Machine-learning estimates, not calculations

surrogate HSE run on gallium antimonide GaSb, antimony-site sulfur complexed with gallium-site yttrium (remark: shallow levels aren't counted) finished: (+1/-1) thermodynamic transition level above the valence band edge = 0.67 eV
ML-predicted HSE run on monoclinic ZrO₂ (P2₁/c), zirconium-site germanium complexed with zirconium-site molybdenum finished: Eb (energy cost of separating the pair) for n-type limit, EF = Ec = -0.26 eV
ML-HSE run on hafnon (HfSiO₄), silicon-site phosphorus complexed with silicon-site zinc finished: Eb (energy cost of separating the pair) for P_Si′′′ + Zn_Si′′ -> (P_Si-Zn_Si)′′′′′ = -1.44 eV
ML-estimated HSE run on C (Fd-3m), P on C's site next to interstitial Cr finished: Eb (energy cost of separating the pair) for P_C× + Crᵢ′ -> (P_C-Crᵢ)′ = 2.84 eV